V2Bi4S11 in No. 2, H interstitial defect (H_i) by ML-r2SCAN with HSE06 band edges (remark: further charges may be stable) → transition level above valence band (+1/0) 1.01 eV
AgLi2SbS4 in No. 121, Li on the Sb site (Li_Sb) by ML-r2SCAN with HSE06 band edges (remark: further charges may be stable) → transition level above valence band (+1/0) 0.86 eV
In(SO3)(OH) in P-1, O vacancy by ML-HSE (remark: further charges may be stable) → transition level above valence band (+1/0) 2.19 eV
CdS in F-43m, interstitial S by ML-HSE (remark: further charges may be stable) → transition level above valence band (+1/0) 0.62 eV
BaSe3 in No. 113, F dopant on a Se site (F_Se) by ML-DD-RSH-CAM (remark: further charges may be stable) → transition level above valence band (+1/0) 0.51 eV
K2Te2O7 in No. 2, interstitial K (K_i) by ML-r2SCAN with HSE06 band edges (remark: further charges may be stable) → transition level above valence band (+1/0) 3.14 eV
ordered Mg0.5Zn0.5O in No. 26, Cl dopant on an O site (Cl_O) by ML-HSE (remark: further charges may be stable) → transition level above valence band (+1/0) 3.81 eV
KCs2SbF6 in No. 1, Cs vacancy (V_Cs) by ML-r2SCAN with HSE06 band edges (remark: further charges may be stable) → transition level above valence band (+1/0) 0.90 eV
Al2CaSe4 in No. 166, Li dopant on a Ca site (Li_Ca) by ML-DD-RSH-CAM (remark: further charges may be stable) → transition level above valence band (+1/0) 0.23 eV
NaBiSe2 in R-3m, S on Bi's site by ML-r2SCAN with HSE06 band edges (remark: further charges may be stable) → transition level above valence band (+1/0) 0.70 eV
ZrNCl in No. 129, Pd dopant on a N site (Pd_N) by ML-r2SCAN+rVV10 with HSE06 band edges (remark: further charges may be stable) → transition level above valence band (+1/0) 1.87 eV
palmierite-type V2Sr3O8, Ho dopant on a Sr site (Ho_Sr) by ML-r2SCAN with HSE06 band edges (remark: further charges may be stable; 4f levels left out) → transition level above valence band (+1/0) 4.30 eV